Estimates, from a fitted model

# ML-estimated Young's modulus [GPa]; ML-estimated thermal conductivity [W/(m K)]; ML-estimated bulk modulus [GPa]; ML-estimated enthalpy of formation [eV/atom]
CrRh, 286 42.5 200 -0.10
CuVInSe3, 63 1.80 52 -0.60
Sc<sub>0.28</sub>Yb<sub>1.72</sub>Si<sub>2</sub>O<sub>7</sub>, 190 4.03 150 -3.50
Mg<sub>3</sub>Sb<sub>1.5</sub>Bi<sub>0.49</sub>S<sub>0.0006</sub>Te<sub>0.0094</sub>, 38.5 1.24 41 -0.46